CuPd2Te4 (P2/m) | ML-r2SCAN+rVV10 | Debye temperature: 202 K
TaZnGa (Amm2) | ML-DFT-r2SCAN | Debye temperature: 410 K
Ge6H16Cu2N2O12 (Cc) | ML-r2SCAN+rVV10 | Debye temperature: 288 K
Li2Cr3Al (R-3m) | ML-DFT-r2SCAN | Debye temperature: 502 K
MoRh2Be4 (Immm) | ML-DFT-r2SCAN | Debye temperature: 579 K
TiMnAg4As4O12 (P1) | ML-DFT-r2SCAN | Debye temperature: 252 K
Mn9FeSn3OsRu5 (P-3m1) | ML-DFT-r2SCAN | Debye temperature: 378 K
CaYMgGa (F-43m) | ML-DFT-r2SCAN | Debye temperature: 324 K
Sc2SbS5 (C2/m) | ML-r2SCAN+rVV10 | Debye temperature: 313 K
YNi3Ge3 (I4/mmm) | ML-DFT-r2SCAN | Debye temperature: 358 K
MnMoP2O10 (P4mm) | ML-DFT-r2SCAN | Debye temperature: 513 K
AlAu2Zn (P4/mmm) | ML-DFT-r2SCAN | Debye temperature: 195 K
Ir2As (Pnma) | ML-DFT-r2SCAN | Debye temperature: 246 K
MnIr3Al2 (P-3m1) | ML-DFT-r2SCAN | Debye temperature: 427 K
Nb5NiSb2 (P-4m2) | ML-DFT-r2SCAN | Debye temperature: 382 K
NiAu4Zn2 (I4/mmm) | ML-DFT-r2SCAN | Debye temperature: 224 K